Machine-learning estimates for materials that may not exist (not simulated directly)

an ML model of a dielectric-dependent hybrid + spin-orbit coupling run on β-Al₀.₂₅In₀.₂₅Ga₁.₅O₃/β-AlGa₀.₇₅In₀.₂₅O₃, coherently strained to (001)-oriented β-Al₀.₇₅In₀.₅Ga₀.₇₅O₃ (remark: this method failed a lab check) finished: valence band offset ΔEv (positive if lower in β-AlIn₀.₂₅Ga₀.₇₅O₃) = 0.16 eV
ML-r²SCAN run on Se₀.₆₃Si₀.₂₂Ga₀.₁₅ glass (remark: a learned potential made the glass) finished: total dielectric constant (electronic + ionic) = 7.9
ML-r²SCAN+rVV10 with HSE06 band edges run on CaZrO₃ (010) (Pnma)/C (100) (Fd-3m) heterointerface, coincidence cell 3 finished: valence band offset ΔEv (positive if lower in C) = -2.43 eV
ML-r²SCAN run on AgAlSeS (I212121) (remark: without LO-TO splitting) finished: highest phonon wavenumber at q = 0 (without LO–TO splitting) = 426 cm-1
ML-r²SCAN with HSE06 band edges run on CrSi₂ (#180), interstitial H, Δμ at the growth limit of lowest defect ΔHf (remark: further charges may be stable) finished: ΔHf (EF = E_VBM + Eg/2) = 2.55 eV
ML-r²SCAN run on SrAs (P-6m2) finished: optical dielectric constant calculated with r2SCAN = 7.85
ML-GGA-PBEsol run on ScCrFe (#74), (211) slab finished: WF = 3.82 eV
ML-HSE run on LiLaSe2 (R-3m) finished: predicted bandgap = 2.48 eV
ML-r²SCAN run on YCl₂ (#194) finished: bulk modulus = 19.5 GPa
ML-GGA-PBEsol run on ReN (#119), (116) slab finished: WF = 4.91 eV
ML-r²SCAN+rVV10 with HSE06 band edges run on K₂HgO₂ (001) (I4/mmm)/LaSF (001) (P4/nmm) heterointerface finished: valence band offset ΔEv (positive if lower in LaSF) = 1.76 eV
an ML model of the study of adsorption in HSE06+D4 (starting from r²SCAN's structures) run on NbGe₅ (#51), (001) slab finished: ΔE_ads(NH₃) at the HSE06-D4 level = -0.74 eV
ML-r²SCAN+U run on V₂Cr₂O₇ (#10), (001) slab finished: ionization energy = 5.51 eV
ML-HSE run on GdDyGaAlO6 (P-1) finished: static k value = 18.8
ML-HSE run on Cu₂CrTeO₈ (#6) finished: ε∞ = 4.86
ML-HSE06 + spin-orbit coupling run on Ga₀.₄₃₇₅In₀.₅₆₂₅As/InP, coherently strained to (001)-oriented GaAs (remark: this method failed a lab check) finished: conduction band offset ΔEc (positive if lower in In₀.₅₆₂₅Ga₀.₄₃₇₅As) = 0.26 eV
ML-r²SCAN run on YPd₆Au₅ (#65) finished: predicted bandgap = 0.00 eV
ML-r²SCAN run on TiOsSn (F-43m) finished: static k value = 36.3
ML-r²SCAN+rVV10 run on amorphous Ti66Zn20W14 oxide (remark: a learned potential made the glass) finished: density ρ = 4.77 g/cc
an ML model of the study of adsorption in HSE06+D4 (starting from r²SCAN's structures) run on TiMo₃ (#225), (211) slab finished: energy of adsorption of oxygen from D4-corrected HSE06 = -2.49 eV
ML-r²SCAN+U run on Mn₅FeO₁₂ (#12), (001) slab, from the bulk band edges finished: ionization energy = 7.98 eV
ML-r²SCAN+U run on Ti₃Nb₂Fe₂PdO₁₅ (#2) finished: predicted bandgap = 1.26 eV
ML-r²SCAN+rVV10 with HSE06 band edges run on Ag₃PSe₄ (110) (Pmn2₁)/InP (110) (F-43m) heterointerface finished: valence band offset ΔEv (positive if lower in InP) = -0.08 eV
ML-r²SCAN run on Y₂Co₃Ni₂Ge₄ (#99) finished: formation energy from the elements = -0.53 eV/atom